{"compound": "I4/mmm WSi2(101) on P4/nmm BiOBr(001), fit 2", "method": "ML-r²SCAN+rVV10", "remark": "this method failed a lab check", "work of separation W_sep [J/m2]": 0.23}
{"compound": "I4/mmm In(110) on Cmcm ZrSi2(021)", "method": "ML-r²SCAN+rVV10", "remark": "this method failed a lab check", "work of separation W_sep [J/m2]": 1.49}
{"compound": "carbon (100) [Fd-3m]/calcium hydride (001) [Pnma] interface", "method": "ML-r²SCAN+rVV10", "remark": "this method failed a lab check", "work of separation W_sep [J/m2]": 2.38}
{"compound": "dimolybdenum carbide (101) [Pbcn]/strontium oxide (100) [Fm-3m] interface", "method": "ML-r²SCAN+rVV10", "remark": "this method failed a lab check", "work of separation W_sep [J/m2]": 1.46}
{"compound": "neodymium gallate (001) [Pnma]/AuSn (0001) [P63/mmc] interface", "method": "ML-r²SCAN+rVV10", "remark": "this method failed a lab check", "work of separation W_sep [J/m2]": 1.09}
{"compound": "magnesium oxide (100) [Fm-3m]/zinc tungstate (010) [P2/c] interface", "method": "ML-r²SCAN+rVV10", "remark": "this method failed a lab check", "work of separation W_sep [J/m2]": 0.92}
{"compound": "iridium (100) [Fm-3m]/cadmium sulfide (100) [F-43m] interface", "method": "ML-r²SCAN+rVV10", "remark": "this method failed a lab check", "work of separation W_sep [J/m2]": 3.09}
{"compound": "KAgO (101) [I4/mmm]/zinc chromite (110) [Fd-3m] interface", "method": "ML-r²SCAN+rVV10", "remark": "this method failed a lab check", "work of separation W_sep [J/m2]": 1.12}